Estimates for ideal, clean interfaces

Compound  Functional  Remark  Result
rhombohedral RbSmS₂(0001) on tetragonal copper indium diselenide (110)  ML-r2SCAN+rVV10  -  work of separation per unit area 0.25 J m⁻²
tetragonal dimolybdenum nitride (100) on cubic ThRh₃(110)  ML-r2SCAN+rVV10  -  work of separation per unit area 3.97 J m⁻²
I4/mcm Nb5Si3(100) on R-3c Ni3C(10-14)  ML-r2SCAN+rVV10  -  work of separation per unit area 4.68 J m⁻²
F-43m CdSe(110) on Fm-3m Mg2Ge(110)  ML-r2SCAN+rVV10  -  work of separation per unit area 1.41 J m⁻²
hexagonal molybdenum monocarbide (101̄0) on cubic tantalum nitride (100)  ML-r2SCAN+rVV10  -  work of separation per unit area 4.58 J m⁻²
rhombohedral potassium nitrate (112̄0) on triclinic In₄Sn₃O₁₂(001)  ML-r2SCAN+rVV10  -  work of separation per unit area 0.76 J m⁻²
Fm-3m Cu(100) on Pnma SrZrO3(001)  ML-r2SCAN+rVV10  this method failed a lab check: work of separation  work of separation per unit area 1.18 J m⁻²
Pm-3m TbZn(111) on Cmc21 Ge2ON2(100)  ML-r2SCAN+rVV10  this method failed a lab check: work of separation  work of separation per unit area 3.88 J m⁻²
tetragonal zirconium germanate (001) on cubic Ca₃SnO(100)  ML-r2SCAN+rVV10  -  work of separation per unit area 1.36 J m⁻²
P63/mmc Tm(0001) on F-43m YNiSb(110)  ML-r2SCAN+rVV10  this method failed a lab check: work of separation  work of separation per unit area 2.42 J m⁻²
rhombohedral nickel subsulfide (011̄2) on orthorhombic gold(III) oxide (110)  ML-r2SCAN+rVV10  this method failed a lab check: work of separation  work of separation per unit area 3.5 J m⁻²
cubic germanium(100) on cubic magnesium sulfide (100)  ML-r2SCAN+rVV10  -  work of separation per unit area 0.51 J m⁻²
orthorhombic ZrPtGe(100) on orthorhombic zirconium monosilicide (010)  ML-r2SCAN+rVV10  -  work of separation per unit area 3.06 J m⁻²
hexagonal trititanium aluminide (0001) on trigonal gallium phosphate (0001)  ML-r2SCAN+rVV10  this method failed a lab check: work of separation  work of separation per unit area 2.9 J m⁻²
orthorhombic zirconia(100) on rhombohedral gallium fluoride (011̄2)  ML-r2SCAN+rVV10  -  work of separation per unit area 1.87 J m⁻²
barium(110)/rutile-structured tin dioxide (110) stack  ML-r2SCAN+rVV10  this method failed a lab check: a work of adhesion's change between two substrates  interface separation energy 2.44 J m⁻²
I4/mcm Hf2Si(101) on P6/mmm CoSn(10-10)  ML-r2SCAN+rVV10  -  work of separation per unit area 3.38 J m⁻²
cubic Ni₃Ge(110) on tetragonal iridium oxide (100)  ML-r2SCAN+rVV10  -  work of separation per unit area 3.22 J m⁻²
Ni(001) on TiSi-ended Ti5Si3(0001) (Mn5Si3 structure)  ML-r2SCAN+rVV10  this method has passed no lab check, and failed one on pairs that react  interface separation energy 4.44 J m⁻²
cubic AuZn(111) on orthorhombic cadmium diphosphide (100)  ML-r2SCAN+rVV10  this method failed a lab check: work of separation  work of separation per unit area 1.23 J m⁻²
tungsten(111) (Pm3̄n) on rhombohedral Ti₈C₅(0001)  ML-r2SCAN+rVV10  -  work of separation per unit area 5.3 J m⁻²
copper(001)/andalusite-structured Al₂SiO₅(101) stack  ML-r2SCAN+rVV10  this method failed a lab check: a work of adhesion's change between two substrates  interface separation energy 0.85 J m⁻²
tetragonal Zr₅Te₄(110) on cubic thorium(100)  ML-r2SCAN+rVV10  -  work of separation per unit area 1.55 J m⁻²
hexagonal Ti₂GaC(0001) on cubic lanthanum monotelluride (100)  ML-r2SCAN+rVV10  -  work of separation per unit area 2.03 J m⁻²